Formula; Space group; System; Functional; Remark; Result
Ni₄IrCu₄; I4/mmm; -; ML-DFT-PBEsol; -; predicted electronic band gap 0.00 eV
Ta (100)/Bi₂TeO₆ (010) interface; -; -; ML-r2SCAN+rVV10 with HSE06 band edges; this method failed a lab check; electron barrier height 0.26 eV
CaGeO₃; Pnma; titanium at the germanium position, under the most favorable growth conditions for the defect; ML-r2SCAN with HSE06 band edges; further charges may be stable; formation energy with the Fermi level at midgap 0.15 eV
Cu₂CdGeSe₃S; Cm; arsenic at the germanium position; ML-hybrid DFT (HSE06); further charges may be stable; ε(−/0) − E_v 1.13 eV
a-Si₀.₆₆Sr₀.₂₉P₀.₀₅O₁.₇₄; -; -; ML-r2SCAN+rVV10; a learned potential made the glass; volumetric mass density 3.04 g/cm^3
CeTh₄O₁₀; R-3m; -; ML-DFT (r2SCAN); without LO-TO splitting; maximum zone-center phonon frequency (no LO-TO splitting) 555 cm-1
face-centered cubic Pd; -; isolated Pt solute atom; ML-DFT (r2SCAN); -; enthalpy of dissolution of the solute from its elemental form -0.10 eV
Mg₃(PO₄)₂; P2₁/c; -; ML-r2SCAN+U and HSE06; -; ε_s 5.64
amorphous HfSiO₄ with a crystalline MoC metal gate; -; -; ML-DFT (r2SCAN); "a learned potential made the glass; this method failed a lab check"; Φ_m,eff 4.45 eV
RhGe₃ (10-10); P6₃/mmc; -; ML-DFT (r2SCAN); -; surface energy σ 0.70 J m-2
Sr₃GaSb₃ (120); Cmce; -; an ML model of the study of adsorption in HSE06 (starting from r2SCAN's structures); -; H₂O adsorption energy (HSE06) -0.66 eV
Li₂ZnSiS₄; I-4; sulfur-on-silicon antisite defect; ML-r2SCAN with HSE06 band edges; further charges may be stable; ε(0/+) − E_v 1.32 eV
K₃Sc₃ZrTe₈; R-3m; -; ML-r2SCAN+rVV10; -; heat of formation -1.37 eV per atom
Li₂CuP₂Se₇; C2/c; -; ML-DFT (r2SCAN); -; valence-band hole effective mass 2.62 m₀
Rb9FeO4; I4/mcm; -; ML-hybrid DFT (HSE06); -; predicted electronic band gap 0.00 eV
ZnIr₄Ga₃; R-3m; -; ML-DFT (r2SCAN); -; heat of formation -0.44 eV per atom